Surrogate-model predictions

formula & theory & remark & work of separation [J/m^2] \\
\hline
Ti5Te4(100)/Nb3Ge(110) interface & ML-predicted r2SCAN+rVV10 & - & 1.74 \\
Co2FeAl(110)/BaAg5(0001) interface & ML-predicted r2SCAN+rVV10 & - & 2.47 \\
Si2N2O(010)/CaCd2Sb2(10-11) interface & ML-predicted r2SCAN+rVV10 & - & 1.5 \\
Imm2 Cu2GeTe3(010) on Fm-3m HfC(100) & ML-predicted r2SCAN+rVV10 & - & 0.94 \\
Mo3Ge(100)/Fe2B(101) interface & ML-predicted r2SCAN+rVV10 & - & 3.91 \\
Fm-3m Cu(111) on P6/mmm ScB2(11-20) & ML-predicted r2SCAN+rVV10 & - & 3.51 \\
NiB(010)/HfPdSn(100) interface & ML-predicted r2SCAN+rVV10 & this method failed a lab check: work of separation & 2.55 \\
Rh(111)/YPt2(111) interface & ML-predicted r2SCAN+rVV10 & - & 4.3 \\
TaSe3(001)/ZnSnF6(01-12) interface & ML-predicted r2SCAN+rVV10 & this method failed a lab check: work of separation & 0.23 \\
NiAl(110) on SiC(11−20) (4H structure) & ML-predicted r2SCAN+rVV10 & this method failed its lab check & 2.38 \\
BaSnO3(100)/Ba2NF(10-14) interface & ML-predicted r2SCAN+rVV10 & - & 2.83 \\
Pmmn CuTe(001) on Pnma BaSi2O5(100) & ML-predicted r2SCAN+rVV10 & this method failed a lab check: work of separation & 0.2 \\
trigonal Si3N4(10-10)/Bi2Al4O9(010) interface & ML-predicted r2SCAN+rVV10 & - & 2.68 \\
NbP(101)/Cu(100) interface & ML-predicted r2SCAN+rVV10 & - & 3.07 \\
BaO(100)/RbCl(110) interface & ML-predicted r2SCAN+rVV10 & - & 0.29 \\
Hf3AlN(001)/NdB6(111) interface & ML-predicted r2SCAN+rVV10 & - & 2.58 \\